Estimates, from a fitted model

Columns: ML-estimated band gap [eV]; ML-estimated Debye temperature θ_D [kelvin]
OS 3.51 210
Li0.72Zn0.5Si1.5Ga0.28N3 4.91 800
Na1.2Y0.35Nb0.65Cl6 2.99 180
YCrN2 1.29 610
KCr0.09Mn1.91O4 1.33 390
Yb11Hf4S22 1.24 270
Mg0.19Zn0.81Se 2.90 270
BaZrS1.51Se1.49 1.44 250
Li0.6Na0.4MgAs 1.32 380
GdBiW2O9 3.49 310
CsPrSiS4 3.69 210
Bi2Te2.82S0.18 0.21 160
K2CaTa2O7 3.97 440
SrLaAgS3 2.71 260
K9Na3Er6TiTe17 1.38 160
EuCl2.82Br0.18 3.09 200
TiSn(FeO3)2 1.53 500
AgBr·2H2O 4.09 210
Ag4Ge3K6S8Se3 2.42 200
B0.11Ga0.89As 1.40 350
Er4Te3S4 (C2/m, No. 12) 1.48 210
Sm0.02Dy0.98FeO3 2.08 480
Li0.1Tl0.9InSe2 1.49 150
GaAs0.75Bi0.25 (F-43m, No. 216) 0.47 280